Rough figures, taken from calculations and perturbed at random.

With exchange and correlation described by approximate HSE06, the association energy for neutral pair from neutral constituents (positive if bound) for a S–S defect pair (S(N)–S(N)) in c-BN is about 0.75 eV.
Approximate HSE06 E(+/0) - E_VBM for a vacancy–vacancy defect pair (V(Hf)–V(O)) in monoclinic HfO₂ (remark: the host may rearrange around v_Hf–v_O(+1); the host may rearrange around v_Hf–v_O(0)): 0.56 eV.
Our approximate r2SCAN estimate of the lowest energy found at a separation of 4.76 Å relative to the nearest-neighbor pair (charge state -2) for Al on Sn's site next to Ga on Sn's site in rutile SnO2 (P42/mnm) is about -0.2 eV.
The entry for Agᵢ migration in ZrHfO₄ (#7, ordered ferroelectric, q=+2, unpaired electrons: 1) records the approximate r2SCAN [1 0 0] migration barrier as about 1.8 eV.
Estimated electron barrier height shift for substitutional P on Si site 1 (1 Ge and 3 Si neighbors) in layer 4 of the a-Ti₀.₅₀(Si,Ge)0.50/Si₀.₅Ge₀.₅ interface (sample 4) (approximate r²SCAN (Ansatz, unrelaxed)): -0.6 eV.
With exchange and correlation described by approximate HSE06+SOC, the conduction band offset of the second layer with respect to the first layer for the MgSe₀.₈₇₅Te₀.₁₂₅/InAs heterojunction on a (110) InAs substrate (remark: this method failed a lab check: barrier for electrons) is about -1.35 eV.
The entry for a Ga–Ga defect pair (Ga(As)–Ga(As)) in GaAs records the approximate HSE06 association energy for (Ga(As)–Ga(As))[+] from Ga(As)[0] + Ga(As)[+] (positive if bound) as 1.2 eV.
The predicted 3D migration barrier for Mo migration by the interstitial mechanism in SiC (F-43m, 3C, charge 0), using approximate r2SCAN, is about 2.44 eV.
The approximate r2SCAN number for the strongest segregation energy of Ca in the Ru matrix (T = 600 K) is about -1.52 eV.
Within the approximate r²SCAN+rVV10 with HSE06 band edges approximation, the valence band offset of the film with respect to the substrate for the monoclinic La₂Si₂O₇ (100)/hexagonal BaAgSb (0001) interface takes the value about -5.56 eV.
In the case of Fᵢ migration in Ga₂O₃ (#12, β-phase, q=+1) (remark: The lowest form's or the saddle's largest moves, in the smaller cell and then in HSE06, add up to over 0.8 Å, so HSE06's value is less sure; At the highest saddle the closed shell isn't the lowest electronic state), the [0 1 0] migration barrier from approximate HSE06 is about 1.8 eV.
We consider the CuZn (110)/1L MoSSe (S side down) junction, for which the approximate r²SCAN+rVV10 unrelaxed interfacial cleavage energy is 0.9 J m-2.
Q: What is the approximate r2SCAN 3D migration barrier for Mgᵢ migration in SnO (#129, tetragonal, q=+2) (remark: r2SCAN's barrier changed by +0.50 eV from the smaller supercell to the larger, so it may not be converged in the cell's size)? A: 1.76 eV.
The approximate r²SCAN (VASP, unrelaxed) result for the electron barrier height shift of S_Si at the a-Ti₀.₅₀Si₀.₅₀/Si interface (wide sample 1, layer 1, site 1, nearest neighbors: 2 Ti, 3 Si) is about -0.21 eV.
Entry for a Σ11(332) grain boundary in Cu with C in hole 1, in a 2-fold cell: approximate r2SCAN grain boundary segregation energy per defect = -1.09 eV.
Within the approximate HSE06 approximation, the E_CBM - E(0/2-) for interstitial O in monoclinic ZrO2 (P21/c) takes the value 2.7 eV.
At the approximate HSE06 level, the metastable E_CBM - E(5+/4+) for a C–Hf defect pair (C(O)–Hf(Ga)) in β-Ga₂O₃ (#12) (remark: C_O–Hf_Ga(+5) may not be converged; the host may rearrange around C_O–Hf_Ga(+5)) is about 2.1 eV.
With exchange and correlation described by approximate r2SCAN, the 2D migration barrier in the (0 0 1) plane for V(O)-mediated N(O) diffusion in La₂O₃ (#164, hexagonal, q=+1) is about 0.75 eV.
